These calculated values have been blurred a little, so none is exact

Calculations on P_Si–V_Si in hafnon (HfSiO4) with approximate HSE06 (remark: P_Si–v_Si(-3) may not be converged; P_Si–v_Si can rearrange into a lower defect; v_Si(-4) may not be converged; v_Si can rearrange into a lower defect) yield a complex binding energy (P_Si^+ + V_Si^4- → (P_Si-V_Si)^3-, positive means attraction) of 0.59 eV.

Calculations on N migration by the vacancy mechanism in InP (F-43m) (zinc-blende, on P's site, paired with a vacancy of P, charge -1) with approximate r2SCAN yield a migration barrier for 3D diffusion of 2.21 eV.

Calculations on Sc on Hf's site next to Ti on Hf's site in HfO2 (Pca21) with approximate HSE06 yield a complex binding energy (Sc_Hf^- + Ti_Hf^0 → (Sc_Hf-Ti_Hf)^-, positive means attraction) of -0.01 eV.

Calculations on Zn_In–Zn_In in c-In2O3 with approximate HSE06 yield a complex binding energy (Zn_In^- + Zn_In^- → (Zn_In-Zn_In)^2-, positive means attraction) of -0.27 eV.

Calculations on S on O's site next to Zr on Si's site in alpha-quartz SiO2 (P3221) with approximate HSE06 (remark: some electrons of S_O–Zr_Si(-2) may be the host's own) yield a (-/2-) level relative to the valence band maximum of 7.26 eV.

With approximate HSE06, we obtain for Hf_Zr–Nb_Zr in monoclinic ZrO2 a complex binding energy (Fermi level at the host's own trapped hole's level, positive means attraction) of -0.04 eV.

Calculations on vacancy-mediated F diffusion on the O sublattice in rutile GeO2 (q = +3) with approximate r2SCAN (remark: The guest and the vacancy have formal charges of one sign, so they may repel, and be kept together only by the definition) yield an E_mig along [0 0 1] of 1.73 eV.

Calculations on Cl_S–W_Mo in 2H-MoS2 (P63/mmc) with approximate HSE06 yield a complex binding energy (Cl_S^+ + W_Mo^0 → (Cl_S-W_Mo)^+, positive means attraction) of -0.47 eV.

Calculations on F_O–Hf_Al in α-Al2O3 (R-3c) with approximate HSE06 yield a complex binding energy (p-type limit, E_F = E_v, positive means attraction) of -0.37 eV.

With approximate HSE06, we obtain for a vacancy of O next to a vacancy of O in MgO (Fm-3m) a complex binding energy (V_O^2+ + V_O^2+ → (V_O-V_O)^4+, positive means attraction) of -1.22 eV.

With approximate HSE06, we obtain for Na on Ca's site next to Na on Ca's site in CaF2 (Fm-3m) a complex binding energy (Na_Ca^- + Na_Ca^0 → (Na_Ca-Na_Ca)^-, positive means attraction) of 0.52 eV.

With approximate HSE06, we obtain for Al_Ga–H_i in InGaZnO4 (P2/m) (ordered alloy) a complex binding energy (n-type limit, E_F = E_c, positive means attraction) of 0.07 eV.